TaW5 (space group Cmmm), (001) surface by ML-r2SCAN+rVV10 → work function 4.85 eV
C4H3BrO4 (space group No. 85) by ML-DFT (r2SCAN) (remark: without LO-TO splitting) → maximum zone-center phonon frequency (no LO-TO splitting) 3187 cm-1
TiGaAsS4O2 (space group Cmcm) by ML-DFT (r2SCAN) → effective mass of holes 0.86 m_e
Cl8 Fe1 Na6 (space group No. 225) by ML-r2SCAN+rVV10 → m_e* 16.1 m_e
C6 Ir1 K3 N6(211) slab (space group No. 60) by ML-DFT (r2SCAN) → ionization potential 7.04 eV
Ba1 La2 O5 Zn1 (space group No. 140), strontium incorporated on the barium sublattice, Δμ at the growth limit of lowest defect ΔH_f by ML-r2SCAN with HSE06 band edges (remark: further charges may be stable) → energy of defect formation with the Fermi level at the gap centre 0.41 eV
La1 P1 S1 (space group No. 62), arsenic incorporated on the sulfur sublattice by ML-r2SCAN with HSE06 band edges (remark: further charges may be stable) → charge-state transition level (+1/0) referenced to the VBM 0.21 eV
crystalline PtRu on amorphous ZrO2 by ML-DFT (r2SCAN) (remark: a learned potential made the glass) → unrelaxed W_sep 1.59 J/m²
Cr1 Ge2 (space group No. 180), Ge_i diffusion, path: the easiest by ML-r2SCAN on a learned potential's paths → activation barrier for hopping 0.28 eV
HfGeO4 (space group Cmmm), (100) surface, from the bulk band edges by ML-DFT (r2SCAN) → ionization potential 7.96 eV
Hg1 Mn1 O12 Te3 (space group No. 14), migration of the tellurium vacancy, ion charge: 2, path: the easiest by ML-r2SCAN+U on a learned potential's paths → activation barrier for hopping 2.32 eV
HfS2 (space group P63/mmc), Hf vacancy, in the growth that favours it most by ML-r2SCAN+rVV10 with HSE06 band edges (remark: further charges may be stable) → energy of defect formation with the Fermi level at the gap centre 3.32 eV
crystalline AuMo on amorphous Al2O3 by ML-DFT (r2SCAN) (remark: a learned potential made the glass; this method failed a lab check) → effective work function (EWF) 4.64 eV
monolayer Bi2Te3 on PtTe2 by ML-r2SCAN+rVV10 → unrelaxed work of adhesion 0.28 J/m²
Al3 Ge2 Mg3 Pt1 (space group No. 189) by ML-DFT (r2SCAN) → incompressibility 87 GPa
Sn (space group No. 141), dilute-limit Sb incorporation by ML-DFT (r2SCAN) → enthalpy of dissolution of the solute from its elemental form 0.15 eV